VCo₅Al₄ in P4/mmm | ML-DFT (r2SCAN) | net magnetization 0.01 μB/atom